Surrogate-model predictions

We ran ML-predicted HSE06 on an Ag–Bi defect pair (Ag_Si–Bi_Si) in zinc-blende Si₀.₅Ge₀.₅ (an ordered alloy) and found that its E_bind (energy released on pairing) for Ag_Si⁰ + Bi_Si⁺¹ -> (Ag_Si–Bi_Si)⁺¹ is 0.06 eV.
When a Pd–Co defect pair (Pd_C–Coᵢ) in 4H-SiC is calculated with ML-predicted HSE06 (remark: shallow levels aren't counted), the E(+2/+1) - E_VBM is 0.74 eV.
We ran ML-estimated HSE06 on F on O's site next to interstitial Cr in HfO2 (Pca21) (remark: shallow levels aren't counted) and found that its E(+5/+4) - E_VBM is 1.06 eV.
We ran surrogate HSE06 on Si on W's site next to interstitial H in 2H-WSe2 (P63/mmc) and found that its E_bind (energy released on pairing) for neutral pair from neutral constituents is 1.55 eV.
When interstitial P diffusion in Ge (charge state 0) is calculated with ML-r2SCAN, the migration barrier is 0.46 eV.
We ran surrogate HSE06 on Cl on O's site next to P on Ge's site in rutile GeO2 (P42/mnm) and found that its E_bind (energy released on pairing) for p-type limit, EF = Ev is -0.45 eV.
When a Li–Sn defect pair (Li_Al–Sn_Al) in alpha-Al₂O₃ is calculated with ML-HSE06 (remark: shallow levels aren't counted), the E_CBM - E(-1/-3) is 1.4 eV.
When a Ga–O defect pair (Ga_O–Oᵢ) in monoclinic ZrO₂ is calculated with surrogate HSE06, the E_bind (energy released on pairing) for Ga_O⁺⁵ + Oᵢ⁰ -> (Ga_O–Oᵢ)⁺⁵ is 1.23 eV.
When interstitial Mo diffusion in ZnO (charge state +3) is calculated with ML-predicted HSE06, the migration barrier is 1.33 eV.
We ran ML-predicted r2SCAN on As migration by the interstitial mechanism in ZnTe (F-43m) (zinc-blende, charge -1) and found that its migration barrier is 0.58 eV.
When La on Ga's site next to interstitial Li in wurtzite GaN (P63mc) is calculated with ML-HSE06, the E_bind (energy released on pairing) for EF = Ev + Eg/2 is 0.19 eV.
When O on Te's site next to Sb on Cd's site in zinc-blende CdTe (F-43m) is calculated with ML-estimated HSE06 (remark: shallow levels aren't counted), the E_CBM - E(+1/-1) is 0 eV.
When Ga migration by the vacancy mechanism in C (Fd-3m) (diamond-cubic, on C's site, paired with a vacancy of C, charge +1) is calculated with ML-predicted HSE06, the migration barrier is 9.56 eV.
When a Na–O defect pair (Naᵢ–Oᵢ) in cubic Y₂O₃ is calculated with surrogate HSE06, the E_bind (energy released on pairing) for Naᵢ⁺¹ + Oᵢ⁻² -> (Naᵢ–Oᵢ)⁻¹ is 0.78 eV.
We ran estimated HSE06 on La on Hf's site next to Sc on Hf's site in HfZrO4 (Pc) (an ordered alloy) (remark: shallow levels aren't counted) and found that its E(+1/0) - E_VBM is 0.66 eV.
When a Sr–H defect pair (Sr_In–Hᵢ) in InP is calculated with surrogate HSE06, the E_bind (energy released on pairing) for Sr_In⁻¹ + Hᵢ⁺¹ -> (Sr_In–Hᵢ)⁰ is 0.82 eV.